ML estimates for real and hypothetical materials (not first-principles results).

| Compound | Symmetry | System | Functional | Remark | Result |
|---|---|---|---|---|---|
| C$_{9}$H$_{14}$Cl$_{2}$N$_{4}$ | P2$_{1}$/m, monoclinic | - | ML-DFT-HSE06 | - | predicted band gap 4.44 eV |
| MgSc2Se4 | Cmcm | - | ML-DFT-HSE06 | - | electronic permittivity 7.40 |
| Zr$_{7}$N$_{8}$ | P$\bar{3}$m1, trigonal | (10$\bar{1}$2) surface | ML-DFT-r2SCAN | - | work function 2.77 eV |
| Fm-3m RbF(100) on P63/m Si3N4(0001) | - | - | ML-r²SCAN+rVV10 | this method failed a lab check | work of separation 1.80 J/m² |
| melt-quenched amorphous titanium tantalum aluminum oxide (Ta/(Ti+Ta+Al) = 0.22, Al/(Ti+Ta+Al) = 0.03) | - | - | ML-DFT-r2SCAN | a learned potential made the glass | formation energy -2.71 eV/atom |
| Zr4TiTe8 | C2/m | (001) surface | ML-r²SCAN+rVV10 | - | surface energy 0.49 J/m² |
| Al$_{0.5625}$Ga$_{0.4375}$As$_{0.875}$Sb$_{0.125}$/InAs$_{1-x}$P$_{x}$ (x = 0.625) grown on GaAs(001) | - | - | ML-HSE06 + SOC | this method failed a lab check | hole barrier from the first layer into the second -0.03 eV |
| BiInSe$_{3}$ | P4$_{2}$/mnm, tetragonal | - | ML-r²SCAN+rVV10 | - | mean electron effective mass 0.265 electron masses |
| ZnHfN2 | P3m1 | temperature: 300 | ML-DFT-r2SCAN | - | mean lattice thermal conductivity with one isotope of each element at 300 K by the Boltzmann equation in r2SCAN 9.0 W/(m K) |
| Al$_{2}$GeTe | Im$\bar{3}$m, cubic | germanium on the tellurium site (GeTe) | an ML model of the study of a defect (r²SCAN, against HSE06's band edges) | further charges may be stable | defect's formation energy in mid-gap, under the growth that favours it 1.05 eV |
| ZnGa$_{2}$Te$_{3}$Se | P1, triclinic | - | ML-r²SCAN and r²SCAN+rVV10 | - | electronic permittivity 8.5 |
| VRu/amorphous Al$_{2}$O$_{3}$ gate stack | - | - | ML-DFT-r2SCAN | a learned potential made the glass; this method failed a lab check | effective work function 4.15 eV |
| O$_{12}$H$_{9}$F$_{6}$Np$_{4}$Sb | P2$_{1}$, monoclinic | - | ML-r²SCAN+rVV10 | - | hole mass 34 m_e |
| Li4CaAs2 | R-3m | - | ML-r²SCANh | - | predicted band gap 1.82 eV |
| SbAsS$_{3}$ | Pnma, orthorhombic | interstitial silver (Ag$_\text{i}$) | an ML model of the study of a defect (r²SCAN+rVV10, against HSE06's band edges) | further charges may be stable | defect's formation energy in mid-gap, under the growth that favours it 0.53 eV |
| Ba2PtO2 | I4/mmm | interstitial H | an ML model of the study of a defect (r²SCAN, against HSE06's band edges) | further charges may be stable | defect's formation energy in mid-gap, under the growth that favours it 0.71 eV |